Estimates, from a fitted model

Columns: ML-estimated band-gap energy [electron volts]; ML-estimated thermal conductivity [W/(cm K)]; ML-estimated shear modulus [GPa]; ML-estimated compression modulus [GPa]
Mo0.08W0.92S2: 2.08, 0.9, 42, 57
P42/nmc Cd2.25Zn0.75P2: 0.85, 0.024, 26, 66
SnInAgS4: 1.57, 0.011, 22, 62
Tl2Se0.08Te2.92: 0.60, 0.0039, 9, 23
Ba0.96Co0.04SO4: 5.22, 0.023, 22, 54
Ga1.66Fe0.34O3: 3.05, 0.076, 78, 200
GaN3Mo: 2.11, 0.12, 51, 80
Cs3Bi1.1Sb0.9Cl9: 2.82, 0.0031, 7.8, 15
K2LiSb: 1.28, 0.016, 9, 17
Al0.9Cu1.43Se1.57: 2.31, 0.019, 29, 75
YBa3S4Cl: 3.49, 0.011, 25, 45
SrNi(CN2)2: 2.49, 0.040, 31, 65
MgEu4Cs2Ge7Se18: 1.83, 0.0067, 14, 26
R-3m TlGdSe0.5Te1.5: 1.11, 0.0075, 20, 34
Eu0.25Ba0.75Ga2Te4: 1.22, 0.0080, 14, 25
Eu0.8Sr0.2Se: 2.08, 0.021, 29, 51
HgHBrF7: 4.11, 0.0059, 6.8, 16
KVCu2S4: 1.46, 0.016, 15, 30
CoSiTeO6: 3.12, 0.060, 75, 150
In3Tl3Sb2P2Se6: 1.32, 0.0055, 12, 24
Ba2As2Se4.96S0.04: 1.47, 0.0061, 16, 28
EuCd1.75Be0.25Sb2: 0.46, 0.015, 21, 42
Ag2Te0.06W0.94O4: 3.09, 0.009, 11, 72
Rb2P4O11: 7.42, 0.018, 19, 30